formula	symmetry	functional	incompressibility [GPa]
CaY$_{2}$MgScSi$_{3}$S$_{11}$N	F222	ML-r²SCAN	68
Ga$_{2}$TeSe$_{2}$S	R3c	ML-r²SCAN+rVV10	27.7
Cs₂Rb₂SmIn₃S₈	Pmma	ML-r²SCAN	27.1
Lu3S5	Immm	ML-r²SCAN	66
Y$_{5}$ScAl$_{3}$	P6$_{3}$/mcm	ML-r²SCAN	59
Ra$_{2}$GdUO$_{6}$	Fm$\bar{3}$m	ML-r²SCAN+U	124
La$_{3}$Al$_{2}$Sn$_{2}$	Immm	ML-GGA-PBEsol	60
Na$_{3}$MnCa$_{4}$O$_{12}$	Cm	ML-r²SCAN	70